Estimated by a model fitted to DFT

crystal; method; remark; result
trigonal HfTe2(0001)/sulvanite-type Cu3TaTe4(110); ML-estimated r2SCAN+rVV10; this method failed a lab check: work of separation; interface separation energy 0.31 J/m^2
P63/mcm Y5Ge3(10-10) on Pnma MoGe2(001); ML-estimated r2SCAN+rVV10; -; interface separation energy 2.71 J/m^2
Bi(0001) on MgWO4(−111); ML-estimated r2SCAN+rVV10; this method failed a lab check: a work of adhesion's change between two substrates; work of interfacial separation per unit area 0.33 J/m^2
cubic CeO2(110)/cubic RbCaF3(110); ML-estimated r2SCAN+rVV10; -; interface separation energy 0.87 J/m^2
rutile IrO2(110)/cubic TaC(100); ML-estimated r2SCAN+rVV10; -; interface separation energy 2.94 J/m^2
β-YSF(0001)/hexagonal WS2(0001); ML-estimated r2SCAN+rVV10; -; interface separation energy 0.23 J/m^2
Im-3m W(110) on Cmcm BaPdS2(010); ML-estimated r2SCAN+rVV10; this method failed a lab check: work of separation; interface separation energy 2.15 J/m^2
Pnnm CuSe2(101) on Pm-3m RuAl(100); ML-estimated r2SCAN+rVV10; -; interface separation energy 4.05 J/m^2